{"formula": "Au2CaGeS4", "sg": "#20", "xc": "ML-r2SCAN+rVV10", "K_0 [GPa]": 37.3}
{"formula": "Fe7BN2", "sg": "#225", "xc": "ML-DFT (r2SCAN)", "shear modulus μ [GPa]": 87}
{"formula": "AgH3C5O3S", "sg": "#2", "case": "silver vacancy hopping, ion charge: 1, path: the easiest", "xc": "ML-HSE06 on a learned potential's paths", "diffusion barrier [eV]": 0.66}
{"formula": "tetragonal Sr4P2O(001) covered by cubic GaAs(110)", "xc": "ML-r2SCAN+rVV10 with HSE06 band edges", "valence-band offset (GaAs minus Sr4P2O) [eV]": 0.20}
{"formula": "interface between Sc3Si5 and ZnO(0001)", "xc": "ML-r2SCAN with HSE06 band edges", "remark": "this method failed a lab check", "n-type Schottky barrier [eV]": -0.60}
{"formula": "Ca(111) on MoB(110) (α-MoB structure)", "xc": "ML-r2SCAN+rVV10", "remark": "this method failed a lab check", "work of separation (WoS) [J/m²]": 2.39}
{"formula": "amorphous Si0.44Ti0.4Al0.16O1.373N0.365", "xc": "ML-DFT (r2SCAN)", "remark": "a learned potential made the glass", "predicted E_g including tail states [eV]": 2.15}
{"formula": "Nd8O9Se3", "sg": "P21/m", "case": "Se on Nd's site, in the growth that favours it most", "xc": "ML-r2SCAN with HSE06 band edges", "remark": "further charges may be stable", "defect formation energy E^f for a mid-gap Fermi level [eV]": 2.91}
{"formula": "ordered BeGe0.5Sn0.5N2", "sg": "#82", "xc": "an ML model of an optimally tuned hybrid with spin-orbit coupling", "predicted band gap [eV]": 3.82}
{"formula": "GdNi4P2", "sg": "P42/mnm", "xc": "ML-DFT (r2SCAN)", "electrical resistivity at 300 K [micro-ohm cm]": 45.6}
{"formula": "ordered Cs0.5Rb0.5Ba2TaO5(10-17)", "sg": "#166", "xc": "ML-DFT (r2SCAN)", "surface energy γ [J/m²]": 0.56}
{"formula": "SnCuO3", "sg": "#148", "case": "(Cu_Sn + Sn_Cu) defect complex, charge: 0", "xc": "ML-DFT (r2SCAN)", "close anti-site pair energy [eV]": 1.87}
{"formula": "SnAlCu", "sg": "#216", "xc": "ML-DFT (r2SCAN)", "formation enthalpy [eV per atom]": 0.00}
{"formula": "amorphous Mg53Al47 oxide", "xc": "ML-r2SCAN+rVV10", "remark": "a learned potential made the glass", "gravimetric density [g/cm^3]": 3.01}
{"formula": "amorphous Sb29S63Se8", "xc": "ML-r2SCAN+rVV10", "remark": "a learned potential made the glass", "formation energy E_f [eV per atom]": -0.09}
{"formula": "W4ZnSr3O14", "sg": "#74", "xc": "ML-r2SCAN+U", "formation enthalpy [eV per atom]": -2.54}
{"formula": "ScLiS2", "sg": "#166", "case": "temp. 300 K", "xc": "ML-DFT (r2SCAN)", "lattice thermal conductivity κ_l in the absence of isotopic disorder [W/m-K]": 4.8}
{"formula": "DyCs3Ge4", "sg": "#63", "case": "temp. 300 K", "xc": "ML-DFT (r2SCAN)", "lattice thermal conductivity κ_l in the absence of isotopic disorder [W/m-K]": 0.47}
{"formula": "Na4B8O5", "sg": "Ama2", "xc": "ML-DFT (r2SCAN)", "static dielectric constant ε_0": 6.9}
{"formula": "MoSi2 on O-terminated diamond(001)", "xc": "ML-r2SCAN with HSE06 band edges", "remark": "this method failed a lab check", "n-type Schottky barrier [eV]": 3.15}
{"formula": "SnNbZr(001)", "sg": "#139", "xc": "ML-r2SCAN+rVV10", "WF [eV]": 3.58}
{"formula": "amorphous 94.2SiO2–4.2La2O3–1.6Ta2O5 (mol%)", "xc": "ML-DFT (r2SCAN)", "remark": "a learned potential made the glass", "energy of formation [eV per atom]": -2.98}
{"formula": "Ag", "sg": "#225", "case": "dilute Ba dopant", "xc": "ML-DFT (r2SCAN)", "enthalpy of dissolution of the solute from its elemental form [eV]": 1.05}
{"formula": "MnAuBr4", "sg": "P-1", "xc": "ML-hybrid DFT (HSE06)", "predicted band gap [eV]": 0.77}
{"formula": "graphite–ML GaS interface", "xc": "ML-r2SCAN+rVV10 with HSE06 band edges", "remark": "this method failed a lab check", "n-type Schottky barrier [eV]": 0.99}
{"formula": "Hg3ZnS4", "sg": "P-43m", "case": "(100) surface", "xc": "ML-r2SCAN+rVV10", "valence band maximum below the vacuum level [eV]": 5.77}
{"formula": "Ba2Ca7F18", "sg": "P-1", "xc": "ML-DFT (r2SCAN)", "electronic dielectric constant": 2.24}
{"formula": "interface between CrP2 and diamond(111)", "xc": "ML-DFT (r2SCAN)", "interfacial energy [J/m²]": 3.48}
{"formula": "NbFe4Cu", "sg": "F-43m", "xc": "ML-r2SCAN, quasi-harmonic to first order", "α_V/3 at room temperature (r2SCAN) [×10⁻⁶ K⁻¹]": 10.7}
{"formula": "InAlAs (In fraction 0.5625)–CdSeTe (Te fraction 0.3125) heterointerface on GaAs(110)", "xc": "ML-HSE06 with spin–orbit coupling", "remark": "this method failed a lab check", "conduction-band offset (CdSe0.6875Te0.3125 minus In0.5625Al0.4375As) [eV]": -0.57}
{"formula": "Ti with Cu in solid solution (400 K)", "xc": "ML-DFT (r2SCAN)", "ΔG_seg at grain boundaries [eV]": -0.39}
{"formula": "In0.9375Ga0.0625As0.75Sb0.25–AlAsSb (Sb fraction 0.8125) heterointerface on GaSb(001)", "xc": "ML-HSE06 with spin–orbit coupling", "remark": "this method failed a lab check", "conduction-band offset (AlAs0.1875Sb0.8125 minus In0.9375Ga0.0625As0.75Sb0.25) [eV]": 1.23}